Output of a DFT surrogate for known or invented materials

Nb2CuSn2 (P4/mbm, no. 127), (100) face by ML-r2SCAN → WF 4.39 eV
Pt(100)/Ce2N2Se(01-11) by ML-r2SCAN+rVV10 with HSE06 band edges (remark: this method failed a lab check) → n-type barrier height 0.58 eV
SrCaMnNbO6 (I-4m2, no. 119) by ML-r2SCAN+U → effective hole mass 0.94 m_0
K4PO4(OH) (Pnma, no. 62) by ML-r2SCAN → modulus of rigidity 19.4 GPa
amorphous Sn0.65In0.28Al0.07O1.82 by ML-r2SCAN+rVV10 (remark: a learned potential made the glass) → dens. 6.51 g/cm3
Li7NbO6 (R3, no. 146), temp. 300 K by ML-r2SCAN → kL (no isotope scattering) 3.7 W m⁻¹ K⁻¹
SrCs6O4 (Pnna, no. 52) by ML-r2SCAN → estimated band gap 1.91 eV
fcc osmium, silicon dissolved at low concentration by ML-r2SCAN → enthalpy of dissolution of the solute from its elemental form 0.49 eV
germanium(II) selenide (GeSe) (Pnma, no. 62), temperature: 300 by ML-r2SCAN+rVV10 → Tr(κL)/3 of the isotopically pure material at 300 K (BTE, r2SCAN functional) 4.6 W m⁻¹ K⁻¹
V3Nb on amorphous Al2O3 by ML-r2SCAN (remark: a learned potential made the glass; this method failed a lab check) → EWF 3.83 eV
Cs2NiO4 (C2) by ML-r2SCAN+U → estimated band gap 1.22 eV
β-Al0.5In0.25Ga1.25O3/β-Al1.5In0.25Ga0.25O3 heterojunction, pseudomorphic on β-Al1.5In0.5O3(001) by an ML model of a dielectric-dependent hybrid with spin–orbit coupling (remark: this method failed a lab check) → valence band lineup (β-Al0.5In0.25Ga1.25O3 measured from β-Al1.5In0.25Ga0.25O3) 0.37 eV